A fitted model's guesses for known or invented materials (not simulated directly).

Within ML-HSE06, CsFeS6Ti2 (space group Immm) is found to have an estimated VBM–CBM gap of 1.04 eV.
Within ML-G0W0 with spin-orbit coupling, BaN3NbSn (space group P21/c) is found to have an estimated VBM–CBM gap of 2.14 eV.
Ca2SnO4 (space group Pccn) was studied in ML-HSE06, where its estimated VBM–CBM gap equals 4.59 eV.
PSr (space group P-62m) was studied in ML-HSE06, where its estimated VBM–CBM gap equals 1.18 eV.
Within ML-HSE06, Cr2HfK2S6 (space group C2/m) is found to have an estimated VBM–CBM gap of 2.63 eV.
FeMnO6Sr3 (space group Cmcm) was studied in ML-HSE06, where its estimated VBM–CBM gap equals 2.97 eV.
AlBi4GaMn2O16 (space group C2) was studied in ML-HSE06, where its estimated VBM–CBM gap equals 1.19 eV.
Within ML-HSE06, Ba2Nb2O7 (space group C2/m) is found to have an estimated VBM–CBM gap of 5.80 eV.
Be7HgPo6Te2 (space group C2) was studied in ML-HSE06, where its estimated VBM–CBM gap equals 2.02 eV.
Y3CoSi2 (space group Pnma) was studied in ML-HSE06, where its estimated VBM–CBM gap equals 0.00 eV.
Within ML-DD-r2SCANH with spin-orbit coupling, B6Ga4O35Si10 (space group C2/m) is found to have an estimated VBM–CBM gap of 9.10 eV.
Within ML-HSE06, As4FeO16Sb3 (space group Pm) is found to have an estimated VBM–CBM gap of 2.11 eV.